Throughout this document, values are a machine-learned model's estimates of what the named functional would produce, not calculations or measurements. Some random noise has been added.

For a vacancy decorated with one In and one Sn on adjacent substitutional sites in Si (silicon) (remark: all defects neutral), we find the surrogate HSE06 hybrid DFT overall binding energy to be about 2.5 eV.
Estimated relaxed work of adhesion for Sb (0001) bonded to β-gallia-type Al₂O₃ (100) with 1.1e15 B atoms per square centimetre in between (remark: this method failed a lab check: a work of adhesion's change between two substrates) (surrogate r2SCAN+rVV10): 0.4 J/m2.
In surrogate HSE06 hybrid DFT, the binding energy (positive means attraction) for neutral defects associated with the Auᵢ–Ba_Hf complex in m-HfO₂ is about 2.12 eV.
Density functional theory with surrogate HSE06 hybrid DFT puts the interstitial binding energy (relative to the existing neutral cluster and a distant neutral interstitial, positive if bound) for interstitial N attached to a complex of one vacancy and three Mg on adjoining lattice sites in germanium at about 4.9 eV.
We consider the Cr_i defect at the buried interface of Y₂O₃-covered SiGe (001) (remark: an idealized interface; a learned potential made the glass), for which the surrogate r2SCAN meta-GGA dopant segregation energy (positive if the dopant prefers the semiconductor interior to every interface site) is -1.28 eV.
The surrogate r2SCAN meta-GGA relaxed separation energy per unit area for Tl (0001) bonded to W₂C (101) with 3.1e14 atoms/cm² of O in between (remark: not checked against measurements) is 1.1 J/m2.
Checked the surrogate r2SCAN+rVV10 interfacial work of separation (both surfaces relaxed, impurity retained by the one that binds it more strongly) for Ca (111) deposited over F at a coverage of 0.57 ML on Al-terminated Ti₂AlC (0001) (remark: this method has passed no lab check, and failed one on pairs that react) and got 1.46 J/m2.
Turning to the Nb (110)-on-HfSi₂ (111) interface carrying C at 2.6 atoms per nm² (remark: not checked against measurements), the surrogate r2SCAN meta-GGA separation energy per unit area (after relaxation, impurity kept on the side that minimizes the energy) amounts to about 3.3 J/m2.
The work of adhesion (energy per area to part the interface into relaxed surfaces, leaving the impurity where the energy is lower) for Cu (001) in contact with MoSi₂ (001) across an interface containing 3.9e14 B atoms per square centimetre (remark: this method has passed no lab check, and failed one on pairs that react), according to surrogate r2SCAN+rVV10, is about 3.47 J/m2.
This section concerns the Sn (100)/NbC (001) stack with 4.5 atoms/nm² of F between the layers (remark: this method has passed no lab check, and failed one on pairs that react), whose relaxed film-substrate work of separation in surrogate r2SCAN+rVV10 is 0.9 J/m2.
Method: surrogate HSE06 hybrid DFT; property: complex binding energy (neutral defects, > 0 is attractive); structure: N_{i}–Ni_{i} in rutile SnO2 (No. 136); value: 3.6 eV.
